# Properties predicted by machine learning for known or invented materials

ML-evGW0 predicts that TcCa2NaN4 in Pmn2_1, orthorhombic has a predicted band gap of 3.83 eV.
ML-HSE predicts that NiCaBN in P4/mmm, tetragonal has a predicted band gap of 0.00 eV.
ML-HSE predicts that Hg3RbCl7 in C2/m, monoclinic has a predicted band gap of 3.54 eV.
an ML model of an optimally tuned hybrid with spin-orbit coupling gives CsScO2 in Pna21 a predicted band gap of 6.40 eV.